Estimates for ideal, clean interfaces

surrogate r2SCAN+rVV10 run on Fm-3m Ir₂P(100) covered by Fm-3m Ir(111) finished: W_sep = 5.26 J/m^2
surrogate r2SCAN+rVV10 run on Sc(0001) on a GaN(11−20) (wurtzite type) substrate (remark: this method failed its lab check) finished: W_sep = 3.44 J/m^2
surrogate r2SCAN+rVV10 run on Li(110) on a SrO-terminated SrTiO₃(001) (cubic perovskite type) substrate (remark: this method failed a lab check: a work of adhesion's change between two substrates) finished: W_sep = 0.92 J/m^2
surrogate r2SCAN+rVV10 run on P2₁3 FeSi(100) covered by P6₃/mmc Na₃P(0001) finished: W_sep = 1.15 J/m^2
surrogate r2SCAN+rVV10 run on P6/mmm HfB₂(0001) covered by Immm Nb₃B₄(001) finished: W_sep = 5.23 J/m^2
surrogate r2SCAN+rVV10 run on I4/mmm MoSi₂(001) covered by Im-3m Mo(110) finished: W_sep = 4.63 J/m^2
surrogate r2SCAN+rVV10 run on Immm RbO(011) covered by Pm-3m TbMg(111) (remark: this method failed a lab check: work of separation) finished: W_sep = 0.74 J/m^2
surrogate r2SCAN+rVV10 run on Sn(100) on Sc2Si2O7(110) (thortveitite structure) (remark: this method failed a lab check: a work of adhesion's change between two substrates) finished: W_sep = 0.36 J/m^2